Estimates for ideal, clean interfaces

Formula	Theory	Remark	Work of separation [J/m²]
ZrW₂ (100) on Ag₂BaS₂ (0001)	ML-estimated r²SCAN+rVV10	this method failed a lab check: work of separation	2.5
Fd-3m ZrMo2(100) on Pnma PtGe(001)	ML-estimated r²SCAN+rVV10	-	3.9
LaGa₂ (0001) on LuRh₂ (110)	ML-estimated r²SCAN+rVV10	-	3.7
TaB₂ (10-12) on HfB₂ (10-11)	ML-estimated r²SCAN+rVV10	-	3.3
Ta₃B₂ (100) on RbDyS₂ (10-11)	ML-estimated r²SCAN+rVV10	this method failed a lab check: work of separation	1.7
V₃Sn (110) on PbZrO₃ (100)	ML-estimated r²SCAN+rVV10	this method failed a lab check: work of separation	2.8
Ni (100) on Mo₃Si (111)	ML-estimated r²SCAN+rVV10	-	4.5
GdGaO₃ (001) on AgAlTe₂ (110)	ML-estimated r²SCAN+rVV10	-	0.7
hexagonal GaN (11-20) on LaInO₃ (110)	ML-estimated r²SCAN+rVV10	-	1.8
SrHg (100) on PtSn (10-10)	ML-estimated r²SCAN+rVV10	-	1.7
K (110) deposited on α-MoB-type MoB (110)	ML-estimated r²SCAN+rVV10	this method has passed no lab check, and failed one on pairs that react	1.2
Rh (001) deposited on δ-MoN-type MoN (0001)	ML-estimated r²SCAN+rVV10	this method has passed no lab check, and failed one on pairs that react	3.9
ZrTe (10-11) on BiGaO₃ (001)	ML-estimated r²SCAN+rVV10	this method failed a lab check: work of separation	2.2
Ag (110) on NdSe (100)	ML-estimated r²SCAN+rVV10	-	1.4
TiGe₂ (111) on Hf₅Ge₃ (10-11)	ML-estimated r²SCAN+rVV10	-	3
AgAlO₂ (10-10) on SiGe (110)	ML-estimated r²SCAN+rVV10	-	1.1